# Predictions of a model fitted to DFT (not first-principles results)

We ran an ML model of a dielectric-dependent hybrid+SOC on the Sr0.5Pb0.5SnO3–KTaO3 heterointerface, pseudomorphic on LaIn0.5Lu0.5O3(001) (remark: this method failed a lab check) and found that its valence band offset ΔEv (positive if lower in KTaO3) is 0.26 eV.

When melt-quenched amorphous Si11As18Te16Se55 (at.%) is calculated with ML-r2SCAN+D3 (remark: a learned potential made the glass), the estimated bandgap without tail states is 1.58 eV.

When the AlAsP (50% P)–InGaP (93.75% In) heterointerface, pseudomorphic on InP(001) is calculated with ML-HSE06+SOC (remark: this method failed a lab check), the conduction band offset ΔEc (positive if lower in AlAs0.5P0.5) is -0.11 eV.

When P63/mmc InSe(0001) on I-42d MgSiAs2(001), fit 2 is calculated with ML-r2SCAN+rVV10 (remark: this method failed a lab check), the interfacial work of separation is 0.23 J/m².

When the point defect Sr_Ga in GaN (gallium(III) nitride) in P6_3mc, #186 is calculated with ML-DFT-HSE06 (remark: further charges may be stable), the E(0/-) - E_VBM is 0.75 eV.

We ran ML-DFT-r2SCAN on a dilute solid solution of indium in Ti (titanium) in P6_3/mmc, #194 and found that its impurity solution energy relative to its pure element is -0.63 eV.

When the Pt3Sn(111)–W-terminated W2B(001) interface is calculated with ML-r2SCAN+rVV10 (remark: this method failed a lab check), the interfacial work of separation is 4.80 J/m².

We ran ML-DFT-r2SCAN on a (3 1 0)-oriented TaMo3 surface in Pm-3n, #223 and found that its surface energy σ is 3.19 J/m².